Estimates for ideal, clean interfaces

crystal & method & remark & result \\
\hline
BiOBr (001) [P4/nmm] on top of LiCl (100) [Fm-3m] & ML-estimated r2SCAN+rVV10 & - & interface separation energy 0.18 J m⁻² \\
Pd (111) [Fm-3m] on top of W (110) [Pm-3n] & ML-estimated r2SCAN+rVV10 & - & interface separation energy 5.28 J m⁻² \\
RbI (100) [Fm-3m] on top of SiO2 (100) [I-42d] & ML-estimated r2SCAN+rVV10 & - & interface separation energy 0.72 J m⁻² \\
HfGe2 (010) [Cmcm] on top of TiSi (001) [Pnma] & ML-estimated r2SCAN+rVV10 & - & interface separation energy 2.75 J m⁻² \\
WC (10-10) [P-6m2] on top of NdCd (111) [Pm-3m] & ML-estimated r2SCAN+rVV10 & - & interface separation energy 3.05 J m⁻² \\
YbSi2 (11-21) [P6/mmm] on top of BaMoO3 (100) [Pm-3m] & ML-estimated r2SCAN+rVV10 & - & interface separation energy 2.04 J m⁻² \\
Ti (10-11) [P63/mmc] on top of Ni3B (010) [Pnma] & ML-estimated r2SCAN+rVV10 & - & interface separation energy 5.71 J m⁻² \\
Pbam Y4C5(110) on P63/mmc Be(10-10) & ML-estimated r2SCAN+rVV10 & - & interface separation energy 2.32 J m⁻² \\
W5Si3 (100) [I4/mcm] on top of WP2 (010) [Cmc21] & ML-estimated r2SCAN+rVV10 & - & interface separation energy 2.38 J m⁻² \\
B13C2 (01-15) [R-3m] on top of Cr (100) [Im-3m] & ML-estimated r2SCAN+rVV10 & - & interface separation energy 4.31 J m⁻² \\
HfIr3 (100) [Pm-3m] on top of Ag2ZnSnS4 (001) [I-42m] & ML-estimated r2SCAN+rVV10 & this method failed a lab check: work of separation & interface separation energy 2.58 J m⁻² \\
AuZn (110) [Pm-3m] on top of NbB (001) [Cmcm] & ML-estimated r2SCAN+rVV10 & - & interface separation energy 3.27 J m⁻² \\
LiI (111) [Fm-3m] on top of CaMg2Bi2 (0001) [P-3m1] & ML-estimated r2SCAN+rVV10 & - & interface separation energy 0.5 J m⁻² \\
Ta2B (001) [I4/mcm] on top of RbI (100) [Fm-3m] & ML-estimated r2SCAN+rVV10 & this method failed a lab check: work of separation & interface separation energy 0.44 J m⁻² \\
TaAs (001) [I41md] on top of TaNi2 (001) [I4/mmm] & ML-estimated r2SCAN+rVV10 & - & interface separation energy 4.34 J m⁻² \\
MgAl2O4 (100) [Fd-3m] on top of Ba2MgWO6 (100) [Fm-3m] & ML-estimated r2SCAN+rVV10 & - & interface separation energy 2.09 J m⁻² \\
Mo (100) [Im-3m] on top of ZrTe (11-20) [P-6m2] & ML-estimated r2SCAN+rVV10 & - & interface separation energy 2.98 J m⁻² \\
SrIn2O4 (001) [Pnma] on top of Bi2MgO6 (110) [P42/mnm] & ML-estimated r2SCAN+rVV10 & - & interface separation energy 1.57 J m⁻² \\
Y3Ge5 (001) [Fdd2] on top of SrHfO3 (010) [Pnma] & ML-estimated r2SCAN+rVV10 & this method failed a lab check: work of separation & interface separation energy 1.15 J m⁻² \\
Y5Ge3 (10-10) [P63/mcm] on top of PbS (100) [Fm-3m] & ML-estimated r2SCAN+rVV10 & this method failed a lab check: work of separation & interface separation energy 2.39 J m⁻² \\
Fm-3m ScS(100) on R-3c Fe2O3(0001) & ML-estimated r2SCAN+rVV10 & this method failed a lab check: work of separation & interface separation energy 1.86 J m⁻² \\
Pm-3m LaPd3(110) on P63/mmc Sr(0001) & ML-estimated r2SCAN+rVV10 & - & interface separation energy 2.31 J m⁻² \\
Hf3Te2 (001) [I4/mmm] on top of TiO2 (112) [I41/amd] & ML-estimated r2SCAN+rVV10 & this method failed a lab check: work of separation & interface separation energy 0.38 J m⁻² \\
I-42d CuInTe2(001) on P63/mmc SrCuAs(10-10) & ML-estimated r2SCAN+rVV10 & - & interface separation energy 1.21 J m⁻² \\
LaRh2 (100) [Fd-3m] on top of BaWO4 (001) [I41/a] & ML-estimated r2SCAN+rVV10 & this method failed a lab check: work of separation & interface separation energy 1.01 J m⁻² \\
MnPt (110) [P4/mmm] on top of DyCl3 (001) [Cmcm] & ML-estimated r2SCAN+rVV10 & this method failed a lab check: work of separation & interface separation energy 0.66 J m⁻² \\
Be (0001) deposited on β-gallia-type Ga2O3 (100) & ML-estimated r2SCAN+rVV10 & this method failed a lab check: a work of adhesion's change between two substrates & work of interfacial separation per unit area 0.62 J m⁻² \\
P6222 NbGe2(0001) on Fm-3m SrO(100) & ML-estimated r2SCAN+rVV10 & this method failed a lab check: work of separation & interface separation energy 1.01 J m⁻² \\
P42/mnm RuO2(100) on Fd-3m SrPd2(100) & ML-estimated r2SCAN+rVV10 & - & interface separation energy 2.47 J m⁻² \\
TiB2 (10-12) [P6/mmm] on top of Pt2Si (101) [I4/mmm] & ML-estimated r2SCAN+rVV10 & - & interface separation energy 3.5 J m⁻² \\
NiAs (10-10) [P63/mmc] on top of Al (110) [Fm-3m] & ML-estimated r2SCAN+rVV10 & - & interface separation energy 1.65 J m⁻² \\
Sc3InN (110) [Pm-3m] on top of ZrW2 (110) [Fd-3m] & ML-estimated r2SCAN+rVV10 & - & interface separation energy 3.05 J m⁻² \\